Machine-learning estimates, not calculations

{"formula": "Fm-3m Al(111) on I-42d AgAlTe2(101)", "xc": "estimated r²SCAN+rVV10", "remark": "this method failed a lab check: work of separation", "work of separation [J/m²]": 0.81}
{"formula": "P4_2/mnm SnO2(100) covered by Pnma Pt2Ge3(100)", "xc": "estimated r²SCAN+rVV10", "remark": "this method failed a lab check: work of separation", "work of separation [J/m²]": 1.36}
{"formula": "Fm-3m LaH2(111) on I4/m Ti5Se4(110)", "xc": "estimated r²SCAN+rVV10", "work of separation [J/m²]": 1.13}
{"formula": "I4/mcm Mo2B(001) covered by I4/mmm VNi3(001)", "xc": "estimated r²SCAN+rVV10", "work of separation [J/m²]": 5.95}
{"formula": "Sr(111) on LiGaO2(100) (β-NaFeO2 structure)", "xc": "estimated r²SCAN+rVV10", "remark": "this method failed a lab check: a work of adhesion's change between two substrates", "work of separation [J/m²]": 2.27}
{"formula": "I4/mmm NbPd3(112) covered by Fm-3m Pd(110)", "xc": "estimated r²SCAN+rVV10", "work of separation [J/m²]": 3.94}
{"formula": "I4/mmm Tb2O2Te(103) covered by R3m CsGeI3(11-20)", "xc": "estimated r²SCAN+rVV10", "work of separation [J/m²]": 0.42}
{"formula": "Fm-3m NdTe(100) covered by Pm-3m Ti3AlN(110)", "xc": "estimated r²SCAN+rVV10", "work of separation [J/m²]": 2.2}
{"formula": "P-421c Pd4S(100) on Pnma PtSi(011)", "xc": "estimated r²SCAN+rVV10", "work of separation [J/m²]": 3.61}
{"formula": "Pcca BiGaO3(010) covered by Pnna SnWO4(010)", "xc": "estimated r²SCAN+rVV10", "work of separation [J/m²]": 1.24}
{"formula": "C2/m CoGe(110) covered by I4_1/amd MoB(001)", "xc": "estimated r²SCAN+rVV10", "work of separation [J/m²]": 4.01}
{"formula": "P-3m1 BaMg2Bi2(0001) on R-3m NaHF2(01-12)", "xc": "estimated r²SCAN+rVV10", "work of separation [J/m²]": 0.62}
{"formula": "R-3m Bi2Se3(0001) on P-3m1 BaMg2Sb2(0001)", "xc": "estimated r²SCAN+rVV10", "work of separation [J/m²]": 0.41}
{"formula": "R-3m KPrO2(10-14) covered by R-3c LaAlO3(01-12)", "xc": "estimated r²SCAN+rVV10", "work of separation [J/m²]": 1.11}
{"formula": "F-43m GaAs(100) covered by P4_2/n Zr3Ge(100)", "xc": "estimated r²SCAN+rVV10", "remark": "this method failed a lab check: work of separation", "work of separation [J/m²]": 3.3}
{"formula": "P63/mcm Sc5Ge3(0001) on R-3 ZnGeO3(0001)", "xc": "estimated r²SCAN+rVV10", "remark": "this method failed a lab check: work of separation", "work of separation [J/m²]": 2.72}
{"formula": "Pm-3m VTc(111) covered by I4/m Nb5Te4(110)", "xc": "estimated r²SCAN+rVV10", "work of separation [J/m²]": 2.3}
{"formula": "Cu3Au(111) on a polar orthorhombic hafnia-structured ZrO2(110) substrate", "xc": "estimated r²SCAN+rVV10", "remark": "this method failed a lab check: a work of adhesion's change between two substrates", "work of separation [J/m²]": 1.22}
{"formula": "P6_3/mmc Ru(10-10) covered by I4_1/amd Sn(110)", "xc": "estimated r²SCAN+rVV10", "work of separation [J/m²]": 3.46}
{"formula": "I4/mmm OsAl2(001) on F-43m YNiBi(100)", "xc": "estimated r²SCAN+rVV10", "work of separation [J/m²]": 2.28}
{"formula": "P-3m1 Sc2C(0001) covered by P6/mmm VB2(10-12)", "xc": "estimated r²SCAN+rVV10", "work of separation [J/m²]": 3.49}
{"formula": "P4_2/mnm CoF2(100) covered by P2/c MgWO4(010)", "xc": "estimated r²SCAN+rVV10", "work of separation [J/m²]": 0.67}
{"formula": "I4/mcm Pt3Ge(211) on P63mc InN(11-20)", "xc": "estimated r²SCAN+rVV10", "remark": "this method failed a lab check: work of separation", "work of separation [J/m²]": 2.3}
{"formula": "P6_3/mmc V2AlC(0001) covered by P6_3/mmc Pt2B(10-10)", "xc": "estimated r²SCAN+rVV10", "work of separation [J/m²]": 5.18}
{"formula": "P6/mmm NbAu2(11-20) on P-6m2 ZrTe(11-20)", "xc": "estimated r²SCAN+rVV10", "work of separation [J/m²]": 2.23}
{"formula": "P63/mmc Ti3Al(0001) on P6/mmm YCu5(10-10)", "xc": "estimated r²SCAN+rVV10", "work of separation [J/m²]": 3.34}
{"formula": "Pnnm FeP2(101) on Fd-3m ZnGa2O4(100)", "xc": "estimated r²SCAN+rVV10", "work of separation [J/m²]": 2.09}
{"formula": "Pnma Pd3B(001) covered by Im-3m K(100)", "xc": "estimated r²SCAN+rVV10", "work of separation [J/m²]": 1.43}
{"formula": "Fd-3m NdPt2(110) covered by Fm-3m Ir(100)", "xc": "estimated r²SCAN+rVV10", "work of separation [J/m²]": 4.25}
{"formula": "Fm-3m Ir2P(100) covered by I4/mmm WSi2(001)", "xc": "estimated r²SCAN+rVV10", "work of separation [J/m²]": 5.56}
{"formula": "Fm-3m LiF(100) covered by Pm-3m BaMoO3(110)", "xc": "estimated r²SCAN+rVV10", "remark": "this method failed a lab check: work of separation", "work of separation [J/m²]": 0.45}
{"formula": "F-43m InP(111)A covered by P-6m2 TaN(10-10)", "xc": "estimated r²SCAN+rVV10", "remark": "this method failed a lab check: work of separation", "work of separation [J/m²]": 0.55}